A fitted model's guesses (not simulated directly)

[ML-r2SCAN] GeSbSe (space group Pnna), paired Sb-on-Ge and Ge-on-Sb antisites, charge: 0: energy cost of swapping two nearby atoms = 1.23 eV
[ML-r2SCAN+rVV10] film of hexagonal WN(0001) on tetragonal LaOF(101) (remark: this method failed a lab check): work of separation per unit area = 1.76 J/m2
[ML-r2SCAN+D3] a-Ge–Si–As–Se–S (9 at.% Ge, 12 at.% Si, 49 at.% As, 5 at.% Se and 25 at.% S) (remark: a learned potential made the glass): form. energy = -0.13 eV atom⁻¹
[ML-r2SCAN+rVV10] film of monoclinic Ga2O3(100) on monoclinic MoO2(010) (remark: this method failed a lab check): work of separation per unit area = 0.56 J/m2
[ML-r2SCAN] CaRuO4 (space group I41/amd): effective mass of a hole (m*h) = 6.6 mₑ
[ML-r2SCAN] CuSe2 (copper diselenide) (space group C2/m): bulk modulus K = 52 GPa
[ML-r2SCAN] Sc3CrAl2 (space group P4/mmm): unscreened plasma frequency = 3.02 eV
[ML-r2SCAN+rVV10 with HSE06 band edges] t-ZrO2(001) covered by orthorhombic Sr2Nb2O7(010): Ev(film) - Ev(substrate) = -0.03 eV
[ML-r2SCAN on a learned potential's paths] rhombohedral silver tantalate (space group R3c), silver vacancy (V_Ag) diffusion, ion charge: 1, path: the easiest: migration energy ΔEm = 1.24 eV
[ML-PBEsol] BaMgCdP2(11-1) surface (space group P21/m): VBM depth below vacuum = 3.77 eV
[ML-r2SCAN] ScCu2Ga on Si(001), with segregated Sb: γ_int = 0.48 J/m2
[ML-r2SCAN+rVV10] amorphous calcium magnesium oxide (Mg/(Ca+Mg) = 0.14) (remark: a learned potential made the glass): gravimetric density = 2.92 g cm⁻³